Estimates, from a fitted model

# ML-estimated static permittivity; ML-estimated bulk modulus [GPa]
Sr₂Ti₀.₁Mn₀.₉Si₂O₇: 8.9, 100
Ba₄GdB₃O₁₀: 11.8, 82
Co₂.₃Fe₀.₇O₄: 13.2, 200
orthorhombic GdTaSnO₆ (#62): 22.3, 169
KMgCl₃: 7.4, 29.3
Cs6InSb3 (P21/m): 13.0, 15.4
Ba2Ti0.1La0.9NbO6: 46.8, 123
La₂GaTe₂PS₅: 12.6, 40.4